Surrogate-model predictions for materials that may not exist (not first-principles results):

When a β-Al0.5In0.25Ga1.25O3/β-Al0.75In0.25GaO3 heterostructure (substrate: β-In2O3(001)) is calculated with an ML model of a dielectric-dependent hybrid + spin-orbit coupling (remark: this method failed a lab check), the conduction band offset Ec(β-Al0.75In0.25GaO3) − Ec(β-Al0.5In0.25Ga1.25O3) is 0.2 eV. We ran ML-r2SCAN on Zr and Ni on each other's sites in Ni2ZrO5 in Cmcm (charge: 0) and found that its energy cost of swapping two nearby atoms is 0.7 eV. We ran ML-r2SCAN+rVV10 on Cd(0001) on Ti-ended Ti3AlC2(0001) (312 MAX structure) (remark: this method failed a lab check) and found that its interface separation energy is 2.9 J/m^2. When Li2MgMnH6 in P-3m1 is calculated with ML-HSE06, the estimated Eg is 2.7 eV. We ran ML-r2SCAN+U and HSE06 on Zn3NiO4 in Pmn21 and found that its static dielectric constant is 9. When a Si0.0625Ge0.9375/GaP0.5625Sb0.4375 heterostructure (substrate: In0.5625Al0.4375P(001)) is calculated with ML-HSE06 + spin-orbit coupling (remark: this method failed a lab check), the conduction band offset Ec(GaP0.5625Sb0.4375) − Ec(Si0.0625Ge0.9375) is 0.4 eV. We ran ML-r2SCAN on TiZnGe in P4/mmm and found that its shear modulus of elasticity is 61 GPa. We ran ML-HSE06 on an oxygen-for-phosphorus substitution in In3AsP2 in Cc (remark: further charges may be stable) and found that its (+/0) defect level above the top of the valence band is 1.0 eV. When a SbNb gate on amorphous SiO2 is calculated with ML-r2SCAN (remark: a learned potential made the glass; this method failed a lab check), the EWF is 4.5 eV. When the tellurium self-interstitial in Mg2ZnTe3 in Imm2 (in the growth that favours it most) is calculated with ML-r2SCAN with HSE06 band edges (remark: further charges may be stable), the formation energy with the Fermi level at midgap is 1.7 eV. When non-crystalline Hf0.44Zr0.26Nb0.24Ta0.06O2.15 is calculated with ML-r2SCAN with HSE06's shift (remark: a learned potential made the glass; this method failed a lab check), the estimated Tauc gap energy ET is 4.4 eV. When the Ir (100)–monolayer MoSSe (S side down) interface is calculated with ML-r2SCAN+rVV10 with HSE06 band edges (remark: this method failed a lab check), the Ec − EF at the interface is 0.8 eV.